Estimated by a model fitted to DFT

We ran ML-predicted r²SCAN+rVV10 on orthorhombic Cr3C(011) covered by cubic ScB12(100) and found that its work of interfacial separation is 5.3 J/m². We ran ML-predicted r²SCAN+rVV10 on monoclinic BiVO4(010) covered by cubic LuRh2(100) (remark: this method failed a lab check: work of separation) and found that its work of interfacial separation is 2.23 J/m². When cubic BaSnO3(100) covered by rhombohedral Ni3S2(10-11) is calculated with ML-predicted r²SCAN+rVV10 (remark: this method failed a lab check: work of separation), the work of interfacial separation is 1.37 J/m². When cubic Na2Te(111) covered by cubic Na2O(111) is calculated with ML-predicted r²SCAN+rVV10, the work of interfacial separation is 0.35 J/m². We ran ML-predicted r²SCAN+rVV10 on cubic V(100) covered by cubic Fe3O4(100) and found that its work of interfacial separation is 4.44 J/m². When Pm-3m VRh3(100) on P4/mmm FePd(101) is calculated with ML-predicted r²SCAN+rVV10, the work of interfacial separation is 4.31 J/m². We ran ML-predicted r²SCAN+rVV10 on cubic VTc(100) covered by cubic SrTl(110) and found that its work of interfacial separation is 2.39 J/m². We ran ML-predicted r²SCAN+rVV10 on tetragonal TiAl3(101) covered by hexagonal Ti(0001) and found that its work of interfacial separation is 4 J/m². When hexagonal TlInS2(0001) covered by cubic HfC(100) is calculated with ML-predicted r²SCAN+rVV10 (remark: this method failed a lab check: work of separation), the work of interfacial separation is 0.45 J/m². We ran ML-predicted r²SCAN+rVV10 on I-4 Ni3P(110) on P63/mmc Ru(10-11) and found that its work of interfacial separation is 3.81 J/m². When tetragonal MoO2(001) covered by hexagonal LiPd(10-11) is calculated with ML-predicted r²SCAN+rVV10, the work of interfacial separation is 2.28 J/m². We ran ML-predicted r²SCAN+rVV10 on monoclinic Ta6S(001) covered by hexagonal NbB2(10-11) and found that its work of interfacial separation is 3.81 J/m².